Throughout this document, values are a machine-learned model's estimates of what the named functional would produce, not calculations or measurements. Some random noise has been added.

If you need the E_bind (positive if bound) for neutral defects for a pair made of vanadium in an interstitial position and tungsten in an interstitial position in Si-I, ML-estimated HSE06 gives 1.2 eV.
Note on Ge_Si-Re_Si in Si: pair binding energy (positive if bound) for neutral defects with ML-estimated HSE06 is 0.11 eV.
Within ML-estimated HSE06, the pair binding energy (> 0 is attractive) for neutral defects for Zr on Ge's site next to interstitial W in diamond-cubic Ge (Fd-3m) comes to about 1.87 eV.
If ML-estimated HSE06 is used for Ca on Ge's site next to Sn on Ge's site in zinc-blende SiGe (F-43m, an ordered alloy), the resulting binding energy E_b (neutral defects, positive means attraction) is 0.22 eV.
For a pair made of a substitutional Sn impurity and an interstitial W atom in diamond cubic Si (Fd-3m, no. 227), ML-estimated HSE06 gives the pairing energy for neutral defects (isolated defects minus complex) as 0.0 eV.
What does ML-estimated HSE06 give for the capture energy (drop in energy on adding one neutral interstitial to the neutral cluster) of the Co_i defect trapped by a single SeV defect in diamond-cubic Ge (Fd-3m)? about 3.0 eV.
According to ML-estimated HSE06, the interstitial detachment energy (cost of moving the added interstitial far from the cluster, all species neutral) for the defect in diamond-cubic germanium (Fd$\bar{3}$m, No. 227) made by adding an extra Zn atom between lattice sites to the SnV cluster equals 3.8 eV.
The entry for the defect in Ge made by adding an interstitial Pt atom to a single Sb3V defect (remark: all defects neutral) records the ML-estimated HSE06 interstitial trapping energy as 2.5 eV.
